These calculated values have been blurred a little, so none is exact.

According to approximate r²SCAN, the upper limit on E_mig for 3D diffusion for Mn migration by the interstitial mechanism in La2O3 (P-3m1, hexagonal, charge +3, unpaired electrons: 4) (remark: The lowest form's or the saddle's largest moves, in the smaller cell and then in HSE06, add up to over 0.8 Å, so HSE06's value is less sure) equals 2.39 eV.
If approximate r²SCAN is used for the interface between the Si0.5Ge0.5 film and the Si(110) substrate (remark: the alloy is an ordered stand-in), the resulting valence band offset ΔEv (positive if lower in Si) is about 0.47 eV.
The approximate r2SCAN+rVV10 number for the ideal work of separation of 4H SiC(11-20) on Pmc21 InGaN2(010) [wurtzite (10-10)] is about 2.6 J m⁻².
We consider Ru migration by the interstitial mechanism in SiC (P63mc, 4H, charge 0), for which the approximate r²SCAN barrier to migration along the (0 0 1) plane is 1.16 eV.
The entry for a Hg0.125Cd0.875S0.9375Se0.0625/MgS0.5625Se0.1875Te0.25 heterostructure grown on InP(001) records the approximate HSE06 + spin-orbit coupling valence band offset ΔEv (positive if lower in MgS0.5625Se0.1875Te0.25) as -0.35 eV.
Our approximate r2SCAN+rVV10 with HSE06 band edges estimate of the p-type Schottky barrier height for a L12 CuAu3(110) contact on tetragonal Si3Ge(112) [diamond structure (110)] (remark: this method failed a lab check: a barrier's change between two metals on one substrate) is 0.11 eV.
Based on approximate r²SCAN, the E_form(vacancy) for V_Al-mediated Cu_Al diffusion in Al (aluminum) is estimated at 0.87 eV.
Turning to C on N's site next to Ca on Ga's site in wurtzite GaN (P63mc), the approximate HSE metastable (0/+1) donor level below the conduction band amounts to about 2.07 eV.
Checked the approximate r2SCAN (Ansatz, on a learned potential's structure, mesh ang: 32) segregation energy per point defect for a Σ5(310) GB in Mo with C substituted at the compressed site and got about -2.5 eV.
When the S_O-K_i associate in quartz (silicon dioxide) (P3_221) (remark: S_O–K_i(+1) is lower with its parts further apart) is treated with approximate HSE, the binding energy of the complex for Fermi energy at mid-gap (energy cost of separating the pair) is 0.13 eV.
In the approximate r²SCAN description of Be replacing Al or Ga at the interface of Al0.5Ga0.5As grown on GaAs(001) (1.56×10¹⁴ cm⁻²), the energy with respect to the principal interfacial site when replacing Ga in the eighth atomic plane of GaAs is about -0.04 eV.
In this work, the binding energy of the complex for neutral defects (energy cost of separating the pair) for Al on B's site next to B on N's site in h-BN (P63/mmc) at the approximate HSE level is 0.25 eV.
If approximate r²SCAN is used for diffusion of interstitial Cu in Ga2O3 (gallium(III) oxide) (C2/m, β-phase, doubly positive, unpaired electrons: 1), the resulting (4 0 -1) in-plane migration barrier (upper bound) is 1.02 eV.
